Properties predicted by machine learning for possibly hypothetical materials (not calculations)

When Y4RhIn3 intermetallic in P4/mmm is calculated with ML-r²SCAN, the σ_abs/V for a small spherical nanoparticle in water at λ = 400–700 nm is 15.9 μm²/μm³. We ran ML-r²SCAN on hafnium telluride (Hf4Te5) in Pmmn and found that its σ_abs/V for a small spherical nanoparticle in water at λ = 400–700 nm is 14.3 μm²/μm³. When lanthanum palladium germanide (La4PdGe3) in Pmm2 is calculated with ML-r²SCAN, the σ_abs/V for a small spherical nanoparticle in water at λ = 400–700 nm is 16.2 μm²/μm³. We ran ML-r²SCAN on Y3Mg4AlZnIn5 in Cmmm and found that its σ_abs/V for a small spherical nanoparticle in water at λ = 400–700 nm is 12.6 μm²/μm³. We ran ML-r2SCAN+rVV10 on platinum nickel sulfide (PtNiS3) in Ama2 and found that its σ_abs/V for a small spherical nanoparticle in water at λ = 400–700 nm is 14.9 μm²/μm³. We ran ML-r2SCAN+rVV10 on lanthanum tin telluride (La5SnTe5) in C2/m and found that its σ_abs/V for a small spherical nanoparticle in water at λ = 400–700 nm is 9.3 μm²/μm³. When zirconium rhenium nitride (Zr7ReN8) in Fm-3m is calculated with ML-r²SCAN, the σ_abs/V for a small spherical nanoparticle in water at λ = 400–700 nm is 35.8 μm²/μm³. When ScRu4Ag3 intermetallic in I4/mmm is calculated with ML-r²SCAN, the σ_abs/V for a small spherical nanoparticle in water at λ = 400–700 nm is 11.2 μm²/μm³.